Machine-learning estimates, not calculations

{"formula": "Pnnm OsAs2(101) on I4/mmm Ba2ZrO4(001)", "xc": "ML-predicted r²SCAN+rVV10", "work per unit area to separate the interface into two free surfaces [J/m2]": 0.82}
{"formula": "Fd-3m ZnAl₂O₄(100) on top of P-4m2 Ga₂AsP(001) [zincblende (100)]", "xc": "ML-predicted r²SCAN+rVV10", "work per unit area to separate the interface into two free surfaces [J/m2]": 2.1}
{"formula": "P6₃mc CdS(10-10) on top of Pnnm RuSb₂(101)", "xc": "ML-predicted r²SCAN+rVV10", "work per unit area to separate the interface into two free surfaces [J/m2]": 1.01}
{"formula": "Fd-3m LuIr₂(111) on top of Pmmn CuTe(001)", "xc": "ML-predicted r²SCAN+rVV10", "work per unit area to separate the interface into two free surfaces [J/m2]": 1.66}
{"formula": "Pm-3m ZrRh₃(111) on top of Pm-3m LaMg(100)", "xc": "ML-predicted r²SCAN+rVV10", "work per unit area to separate the interface into two free surfaces [J/m2]": 3.3}
{"formula": "P6₃/mmc Os(10-10) on top of P-6m2 NbN(10-10)", "xc": "ML-predicted r²SCAN+rVV10", "work per unit area to separate the interface into two free surfaces [J/m2]": 3.38}
{"formula": "P-6m2 MoP(10-10) on top of Fm-3m PbS(110)", "xc": "ML-predicted r²SCAN+rVV10", "remark": "this method failed a lab check: work of separation", "work per unit area to separate the interface into two free surfaces [J/m2]": 0.84}
{"formula": "Fm-3m Pd(111) on top of Fm-3m Li₂S(111)", "xc": "ML-predicted r²SCAN+rVV10", "remark": "this method failed a lab check: work of separation", "work per unit area to separate the interface into two free surfaces [J/m2]": 1.07}
{"formula": "F-43m ScNiSb(100) on Pm-3m BaSnO3(110)", "xc": "ML-predicted r²SCAN+rVV10", "work per unit area to separate the interface into two free surfaces [J/m2]": 2.36}
{"formula": "Fd-3m LaRh₂(110) on top of R3c BiAlO₃(11-20)", "xc": "ML-predicted r²SCAN+rVV10", "remark": "this method failed a lab check: work of separation", "work per unit area to separate the interface into two free surfaces [J/m2]": 2.92}
{"formula": "R-3m Sb(0001) on Pm-3n Nb3Te(111)", "xc": "ML-predicted r²SCAN+rVV10", "work per unit area to separate the interface into two free surfaces [J/m2]": 2.24}
{"formula": "interface between CuZn(110) and Nb₂C(01−11)", "xc": "ML-predicted r²SCAN+rVV10", "remark": "this method has passed no lab check, and failed one on pairs that react", "reversible work per unit area to separate the interface into two free surfaces [J/m2]": 2.99}
{"formula": "Im-3m Mo(110) on top of P-31m CaSb₂O₆(10-11)", "xc": "ML-predicted r²SCAN+rVV10", "remark": "this method failed a lab check: work of separation", "work per unit area to separate the interface into two free surfaces [J/m2]": 2.85}
{"formula": "Fm-3m Au(111) on top of Pa-3 RuTe₂(111)", "xc": "ML-predicted r²SCAN+rVV10", "remark": "this method failed a lab check: work of separation", "work per unit area to separate the interface into two free surfaces [J/m2]": 1.57}
{"formula": "P4/mmm TaRu(111) on top of P6₃/mmc AlTi₄N₃(0001)", "xc": "ML-predicted r²SCAN+rVV10", "work per unit area to separate the interface into two free surfaces [J/m2]": 4.99}
{"formula": "Fdd2 Y3Ge5(010) on Pm-3m ScPt3(100)", "xc": "ML-predicted r²SCAN+rVV10", "work per unit area to separate the interface into two free surfaces [J/m2]": 3.47}
{"formula": "P-3m1 Ge₂As₂Te₅(0001) on top of R-3 MgPSe₃(0001)", "xc": "ML-predicted r²SCAN+rVV10", "work per unit area to separate the interface into two free surfaces [J/m2]": 0.22}
{"formula": "P6/mmm LaGa2(0001) on F-43m ZnS(110)", "xc": "ML-predicted r²SCAN+rVV10", "remark": "this method failed a lab check: work of separation", "work per unit area to separate the interface into two free surfaces [J/m2]": 1.62}
{"formula": "Cmcm CaAg(001) on top of Pnma HfSi(001)", "xc": "ML-predicted r²SCAN+rVV10", "work per unit area to separate the interface into two free surfaces [J/m2]": 1.82}
{"formula": "P6222 NbGe2(0001) on Pm-3m TbZn(111)", "xc": "ML-predicted r²SCAN+rVV10", "work per unit area to separate the interface into two free surfaces [J/m2]": 3.05}
{"formula": "Fm-3m ThP(100) on top of Fm-3m NbC(100)", "xc": "ML-predicted r²SCAN+rVV10", "work per unit area to separate the interface into two free surfaces [J/m2]": 1.4}
{"formula": "P6₃/mmc CuScO₂(10-10) on top of P-3m1 SrMg₂As₂(0001)", "xc": "ML-predicted r²SCAN+rVV10", "work per unit area to separate the interface into two free surfaces [J/m2]": 0.96}
{"formula": "Im-3m Nb(100) on Pm-3m ScPd3(110)", "xc": "ML-predicted r²SCAN+rVV10", "work per unit area to separate the interface into two free surfaces [J/m2]": 4.11}
{"formula": "interface between Mo(110) and C49-type TiSi₂(010)", "xc": "ML-predicted r²SCAN+rVV10", "remark": "this method has passed no lab check, and failed one on pairs that react", "reversible work per unit area to separate the interface into two free surfaces [J/m2]": 4.37}
{"formula": "Pm-3m VTc(110) on top of Pm-3m NbO(100)", "xc": "ML-predicted r²SCAN+rVV10", "work per unit area to separate the interface into two free surfaces [J/m2]": 4.68}
{"formula": "P42/mnm CoGa3(111) on Cmmm BiTi8O7(010)", "xc": "ML-predicted r²SCAN+rVV10", "work per unit area to separate the interface into two free surfaces [J/m2]": 1.61}
{"formula": "Fm-3m Pd(111) on top of I4/mmm Pt₂Si(101)", "xc": "ML-predicted r²SCAN+rVV10", "work per unit area to separate the interface into two free surfaces [J/m2]": 3.12}
{"formula": "Fm-3m ScSb(100) on top of Pm-3m ScPt₃(111)", "xc": "ML-predicted r²SCAN+rVV10", "work per unit area to separate the interface into two free surfaces [J/m2]": 2.39}
{"formula": "P6₃/mmc Re(10-10) on top of I4/mmm TiGa₃(001)", "xc": "ML-predicted r²SCAN+rVV10", "work per unit area to separate the interface into two free surfaces [J/m2]": 4.44}
{"formula": "Pm-3m Cu₃Au(100) on top of Cmcm Ta₃N₅(110)", "xc": "ML-predicted r²SCAN+rVV10", "remark": "this method failed a lab check: work of separation", "work per unit area to separate the interface into two free surfaces [J/m2]": 1.96}
{"formula": "interface between Mo(110) and Nb₂C(01−11)", "xc": "ML-predicted r²SCAN+rVV10", "remark": "this method has passed no lab check, and failed one on pairs that react", "reversible work per unit area to separate the interface into two free surfaces [J/m2]": 4.45}
{"formula": "I4/m Ti4O5(100) on Fm-3m LaTe(100)", "xc": "ML-predicted r²SCAN+rVV10", "work per unit area to separate the interface into two free surfaces [J/m2]": 1.25}